{"compound": "CaAlO(BO3)", "space_group": "No. 37", "system": "native oxygen interstitial (O_i)", "method": "ML-r2SCAN with HSE06 band edges", "remark": "further charges may be stable", "(0/−1) level relative to the valence band maximum [eV]": 3.1}
{"compound": "V5MoSb2", "space_group": "No. 115", "method": "ML-r²SCAN", "plasma energy [eV]": 2.6}